{"compound": "NbIr3(110) deposited on cubic LaAlO3(110)", "method": "ML-r2SCAN+rVV10 with HSE06 band edges", "remark": "this method failed a lab check", "Schottky barrier to the conduction band [eV]": 1.33}
{"compound": "PdCu3(100) deposited on LaBO3(101)", "method": "ML-r2SCAN+rVV10 with HSE06 band edges", "remark": "this method failed a lab check", "Schottky barrier to the conduction band [eV]": 3.23}
{"compound": "VRh3(100) deposited on RuGe(110)", "method": "ML-r2SCAN+rVV10 with HSE06 band edges", "remark": "this method failed a lab check", "Schottky barrier to the conduction band [eV]": 0.36}
{"compound": "ZrH2(101) deposited on ferroelectric orthorhombic ZrO2(100)", "method": "ML-r2SCAN+rVV10 with HSE06 band edges", "remark": "this method failed a lab check", "Schottky barrier to the conduction band [eV]": 1.18}
{"compound": "NiSb(10-10) deposited on Al5C3N(0001)", "method": "ML-r2SCAN+rVV10 with HSE06 band edges", "remark": "this method failed a lab check", "Schottky barrier to the conduction band [eV]": 1.44}
{"compound": "I41md NbP(001) on P-4m2 InGaAs2(100) [zincblende (110)]", "method": "ML-r2SCAN+rVV10 with HSE06 band edges", "remark": "this method failed a lab check", "Schottky barrier to the conduction band [eV]": 0.18}
{"compound": "NiS(11-20) deposited on V2MoO8(010)", "method": "ML-r2SCAN+rVV10 with HSE06 band edges", "remark": "this method failed a lab check", "Schottky barrier to the conduction band [eV]": 0.04}
{"compound": "NbAu2(11-20) deposited on BaO2(001)", "method": "ML-r2SCAN+rVV10 with HSE06 band edges", "remark": "this method failed a lab check", "Schottky barrier to the conduction band [eV]": 2.63}
{"compound": "C2/m TiO(20-1) on P63/mmc BN(0001)", "method": "ML-r2SCAN+rVV10 with HSE06 band edges", "remark": "this method failed a lab check", "Schottky barrier to the conduction band [eV]": 1.26}
{"compound": "CoSi(110) deposited on Bi2Te3(0001)", "method": "ML-r2SCAN+rVV10 with HSE06 band edges", "remark": "this method failed a lab check", "Schottky barrier to the conduction band [eV]": -0.63}
{"compound": "Pt2Ge(10-10) deposited on Cs2S3(110)", "method": "ML-r2SCAN+rVV10 with HSE06 band edges", "remark": "this method failed a lab check", "Schottky barrier to the conduction band [eV]": 1.67}
{"compound": "TmTl(110) deposited on Ag2BaSnS4(001)", "method": "ML-r2SCAN+rVV10 with HSE06 band edges", "remark": "this method failed a lab check; 4f levels left out", "Schottky barrier to the conduction band [eV]": 0.57}